Machine-learning estimates, not calculations

[surrogate HSE06 hybrid DFT] baddeleyite (ZrO2), B_Zr-Hf_Zr: pair binding energy (B_Zr[-2] + Hf_Zr[0] ⇌ (B_Zr-Hf_Zr)[-2], positive = bound) = 0.06 eV
[ML-HSE06 hybrid DFT] 4H-SiC [P63mc], F_C-Mg_Si: pair binding energy (F_C[+1] + Mg_Si[-1] ⇌ (F_C-Mg_Si)[0], positive = bound) = 3.57 eV
[estimated HSE06 hybrid DFT] 2H-WSe2 [P63/mmc], Vac_Se-F_i: pair binding energy (Vac_Se[0] + F_i[-1] ⇌ (Vac_Se-F_i)[-1], positive = bound) = 0.77 eV
[ML-HSE06 hybrid DFT] indium gallium zinc oxide (InGaZnO4) [P2/m], Ge_In-Hf_In, an ordered alloy: pair binding energy (Ge_In[+1] + Hf_In[+1] ⇌ (Ge_In-Hf_In)[+2], positive = bound) = -0.2 eV
[estimated HSE06 hybrid DFT] Si, Bi_Si-Na_i: pair binding energy (EF at the VBM, positive = bound) = -0.34 eV
[estimated HSE06 hybrid DFT] zinc-blende GaAs, pair made of a Cl interstitial and a Br atom occupying an As lattice site: pair binding energy (Br_As[0] + Cl_i[-1] ⇌ (Br_As-Cl_i)[-1], positive = bound) = 0.7 eV
[surrogate HSE06 hybrid DFT] α-SnO [P4/nmm], Lu_Sn-Li_i: pair binding energy (neutral defects, positive = bound) = 0.96 eV
[ML-estimated HSE06 hybrid DFT] CaF2 [Fm-3m], C on Ca's site next to Na on Ca's site: pair binding energy (C_Ca[-2] + Na_Ca[-1] ⇌ (C_Ca-Na_Ca)[-3], positive = bound) = -0.39 eV
[ML-predicted HSE06 hybrid DFT] Cu2O [Pn-3m], interstitial C next to interstitial H: pair binding energy (EF at the CBM, positive = bound) = 1.08 eV
[ML-predicted HSE06 hybrid DFT] zinc-blende InP [F-43m], Cl on P's site next to Mo on In's site: pair binding energy (Cl_P[+2] + Mo_In[+1] ⇌ (Cl_P-Mo_In)[+3], positive = bound) = -0.05 eV
[ML-predicted HSE06 hybrid DFT] diamond (C), O_C-Mn_i: pair binding energy (O_C[0] + Mn_i[0] ⇌ (O_C-Mn_i)[0], positive = bound) = 5.4 eV
[ML-predicted HSE06 hybrid DFT] tetragonal SrTiO3 [I4/mcm], N on O's site next to interstitial F: pair binding energy (N_O[-1] + F_i[-1] ⇌ (N_O-F_i)[-2], positive = bound) = -0.01 eV
[estimated HSE06 hybrid DFT] zinc selenide (ZnSe), Si_Zn-N_i: pair binding energy (Si_Zn[0] + N_i[-1] ⇌ (Si_Zn-N_i)[-1], positive = bound) = 0.94 eV
[ML-predicted HSE06 hybrid DFT] h-BN [P63/mmc], Li on B's site next to Mn on B's site: pair binding energy (neutral defects, positive = bound) = 2.64 eV
[ML-HSE06 hybrid DFT] 2H-MoS2 [P63/mmc], Sc on Mo's site next to Sc on Mo's site: pair binding energy (Sc_Mo[-2] + Sc_Mo[-1] ⇌ (Sc_Mo-Sc_Mo)[-3], positive = bound) = -0.68 eV
[ML-estimated HSE06 hybrid DFT] A-La2O3, Mo_La-S_O: pair binding energy (neutral defects, positive = bound) = 1.1 eV
[ML-HSE06 hybrid DFT] zinc telluride (ZnTe), Ti_Zn-Vac_Te: pair binding energy (Ti_Zn[0] + Vac_Te[0] ⇌ (Ti_Zn-Vac_Te)[0], positive = bound) = 0.5 eV
[estimated HSE06 hybrid DFT] Ge, Te_Ge-Na_i: pair binding energy (Te_Ge[+2] + Na_i[+1] + 2 e⁻ ⇌ (Te_Ge-Na_i)[+1], positive = bound) = 0.13 eV
[surrogate HSE06 hybrid DFT] monoclinic Ga2O3, Mo_Ga-Sc_Ga: pair binding energy (Mo_Ga[+2] + Sc_Ga[0] ⇌ (Mo_Ga-Sc_Ga)[+2], positive = bound) = 0.02 eV
[ML-estimated HSE06 hybrid DFT] alpha-quartz SiO2, Br_O-Mg_Si: pair binding energy (EF at the VBM, positive = bound) = 2.39 eV
[ML-predicted HSE06 hybrid DFT] gallium nitride (GaN), S_N-W_Ga: pair binding energy (EF at midgap, positive = bound) = -0.66 eV
[ML-predicted HSE06 hybrid DFT] aluminum nitride (AlN), Ta_Al-Ta_Al: pair binding energy (Ta_Al[-1] + Ta_Al[0] ⇌ (Ta_Al-Ta_Al)[-1], positive = bound) = 1.74 eV
[surrogate HSE06 hybrid DFT] rutile TiO2 [P42/mnm], K on Ti's site next to Nb on Ti's site: pair binding energy (K_Ti[-1] + Nb_Ti[+1] ⇌ (K_Ti-Nb_Ti)[0], positive = bound) = 0.14 eV
[estimated HSE06 hybrid DFT] zincblende ZnS [F-43m], Mo_Zn-Si_Zn: pair binding energy (Mo_Zn[0] + Si_Zn[0] ⇌ (Mo_Zn-Si_Zn)[0], positive = bound) = 0.51 eV